Estimated by a model fitted to DFT

Crystal	Space group	Case	Theory	Remark	Result
α-quartz SiO2	-	missing O atom beside Te at an O site	ML-estimated HSE06	shallow levels aren't counted	0/-1 level relative to the VBM 7.16 eV
C	Fd-3m	Cu migration by the interstitial mechanism, diamond-cubic, charge +2	ML-predicted HSE06	-	migration barrier 0.64 eV